Estimates from a network trained on simulations (not calculations)

compound, symmetry, functional, maximum Drude plasma frequency [eV]
RuTlSn4 intermetallic, Cmcm, ML-r2SCAN+rVV10, 4.01
LaZn21Ge14Pt19, Amm2, ML-r²SCAN, 4.64
Ni3Cu2Ag3 intermetallic, Immm, ML-r²SCAN, 5.44
Ca9Zr3Sc20Co4 intermetallic, P1, ML-r²SCAN, 1.39
ScFe4O4 (scandium iron oxide), P21/m, ML-r²SCAN, 2.54
Ti3Fe4Si (titanium iron silicide), C2221, ML-r²SCAN, 2.95
RuScY6 intermetallic, P4/mmm, ML-r²SCAN, 2.22
La4RhGe (lanthanum rhodium germanide), C2/c, ML-r²SCAN, 2.35
Ba2NiPt3Ga2 intermetallic, P3m1, ML-r²SCAN, 5.38
Al4Zn2Ru5Rh, P4/nmm, ML-r²SCAN, 5.90
LaZr12Ga3 intermetallic, P4/mmm, ML-r²SCAN, 2.98
ScRhC (scandium rhodium carbide), P42/mmc, ML-r²SCAN, 5.69
Na3Cu4Se4 (sodium copper selenide), Pbam, ML-r²SCAN, 2.98
La6SiSn3Bi2, Cm, ML-r²SCAN, 1.23
Y2Fe4Zn3B3 (yttrium iron zinc boride), Cmmm, ML-r²SCAN, 2.64
Tl3Cr2TiS6 (thallium chromium titanium sulfide), C2/m, ML-r²SCAN, 2.14
ScAuGe (scandium gold germanide), P-62m, ML-r²SCAN, 1.79
BaTi2Pd2 intermetallic, I4/mmm, ML-r²SCAN, 3.37
La3Pb2Ge3, Cmcm, ML-r²SCAN, 2.81
HfTiCAl, R3m, ML-r²SCAN, 4.43
SrBa2Ge (strontium barium germanide), P21/m, ML-r²SCAN, 1.08
SrRuAsP, P4/nmm, ML-r²SCAN, 5.53
Ba2In intermetallic, I4/mmm, ML-r2SCAN+rVV10, 3.49
Dy4Fe2AuGe4, C2/m, ML-r²SCAN, 2.02